# Neural-network predictions (not simulated directly)

ML-DFT-r2SCAN run on trigonal TlZn3Mo3Pd in P-3m1 finished: real permittivity ε′ at 633 nm = 6
ML-DFT-r2SCAN run on tetragonal Sr2Ru in I4/mcm finished: real permittivity ε′ at 633 nm = 0
ML-DFT-r2SCAN run on hexagonal LaCdCo in P6_3/mmc finished: real permittivity ε′ at 633 nm = -5
ML-DFT-r2SCAN run on tetragonal Sr2BeSbO6 in I4/m finished: real permittivity ε′ at 633 nm = 2
ML-DFT-r2SCAN run on HfCrHg6 in P4/mmm finished: real permittivity ε′ at 633 nm = -8
ML-DFT-r2SCAN run on hexagonal Y2CuGaGe2 in P-6m2 finished: real permittivity ε′ at 633 nm = 3
ML-DFT-r2SCAN run on monoclinic OsRe in C2/m finished: real permittivity ε′ at 633 nm = 9
ML-DFT-r2SCAN run on tetragonal Ba2MgNi4Sn3 in P-4m2 finished: real permittivity ε′ at 633 nm = -5